Estimates from a network trained on simulations for known or invented materials:

formula; symmetry; method; interband ε2 (5 eV)
Na2Hf12Tl3Te19; C2; ML-r2SCAN+rVV10; 10
AgNiMo2; R-3c; ML-DFT-r2SCAN; 10
Sc4Pd2CuGa; R-3m; ML-DFT-r2SCAN; 11
Ba4Mg5Sb8Pd7Pt6; P1; ML-DFT-r2SCAN; 6.5
Zr2Co6O; Fm-3m; ML-DFT-r2SCAN; 9
Co2ZnSi; Fm-3m; ML-DFT-r2SCAN; 8.2
Mn5Co5B6; C2/m; ML-DFT-r2SCAN; 8.4
InZr4N2S; C2; ML-DFT-r2SCAN; 7.1
HfVGa8; P4/nmm; ML-DFT-r2SCAN; 11
B2Ag7Al3; P2/m; ML-DFT-r2SCAN; 4.5
Pt3InB; R-3c; ML-DFT-r2SCAN; 8.4
Pt5Cu2In; Pbam; ML-DFT-r2SCAN; 5.5